Surrogate-model predictions

ML-estimated r²SCAN+rVV10 gives P6222 NbSi2(0001) on Fm-3m Pb(111) an ideal work of separation (W<sub>sep</sub>) of 1.68 J m-2.

ML-estimated r²SCAN+rVV10 gives MoGe<sub>2</sub>(001) on a PbTe(111) substrate (remark: this method failed a lab check: work of separation) an ideal work of separation (W<sub>sep</sub>) of 1.08 J m-2.

ML-estimated r²SCAN+rVV10 predicts that Cu(100) on a triclinic HfZrO<sub>4</sub>(001) [baddeleyite (001)] substrate (remark: this method failed a lab check: work of separation) has an ideal work of separation (W<sub>sep</sub>) of 1.38 J m-2.

ML-estimated r²SCAN+rVV10 predicts that Pd<sub>2</sub>Si(0001) on a 6H SiC(0001)B substrate (remark: this method failed a lab check: work of separation) has an ideal work of separation (W<sub>sep</sub>) of 3.77 J m-2.

ML-estimated r²SCAN+rVV10 gives HfN(100) on a BiF<sub>3</sub>(010) substrate (remark: this method failed a lab check: work of separation) an ideal work of separation (W<sub>sep</sub>) of 2.46 J m-2.

ML-estimated r²SCAN+rVV10 gives Ca(001) deposited on Pd<sub>2</sub>Si(10−11) (remark: this method has passed no lab check, and failed one on pairs that react) a separation work of 2.61 J m-2.

ML-estimated r²SCAN+rVV10 gives Y<sub>2</sub>C<sub>3</sub>(110) on an In<sub>2</sub>Se<sub>3</sub>(10-10) substrate (remark: this method failed a lab check: work of separation) an ideal work of separation (W<sub>sep</sub>) of 2.04 J m-2.

ML-estimated r²SCAN+rVV10 predicts that BaPbO<sub>3</sub>(100) on a GeAsSe(001) substrate has an ideal work of separation (W<sub>sep</sub>) of 0.76 J m-2.

ML-estimated r²SCAN+rVV10 gives LaRh(010) on a SrHfO<sub>3</sub>(101) substrate (remark: this method failed a lab check: work of separation) an ideal work of separation (W<sub>sep</sub>) of 2.33 J m-2.

ML-estimated r²SCAN+rVV10 predicts that ScSb(100) on a Zr(10-11) substrate has an ideal work of separation (W<sub>sep</sub>) of 2.52 J m-2.

ML-estimated r²SCAN+rVV10 gives P43212 ZnP2(001) on P63/mmc LiNbO2(0001) an ideal work of separation (W<sub>sep</sub>) of 0.6 J m-2.

ML-estimated r²SCAN+rVV10 gives LaTaO<sub>4</sub>(100) on a perovskite CaSnO<sub>3</sub>(010) substrate an ideal work of separation (W<sub>sep</sub>) of 1.36 J m-2.

ML-estimated r²SCAN+rVV10 predicts that Ti<sub>2</sub>AlC(0001) on a Ru(10-10) substrate has an ideal work of separation (W<sub>sep</sub>) of 5.8 J m-2.

ML-estimated r²SCAN+rVV10 gives Pm-3m NiAl(110) on R-3m RbLaO2(0001) (remark: this method failed a lab check: work of separation) an ideal work of separation (W<sub>sep</sub>) of 0.45 J m-2.

ML-estimated r²SCAN+rVV10 predicts that TiRu(110) on a Ti<sub>3</sub>B<sub>4</sub>(001) substrate has an ideal work of separation (W<sub>sep</sub>) of 3.72 J m-2.

ML-estimated r²SCAN+rVV10 gives LaMg(110) on a tetragonal YSi<sub>2</sub>(103) substrate an ideal work of separation (W<sub>sep</sub>) of 2.02 J m-2.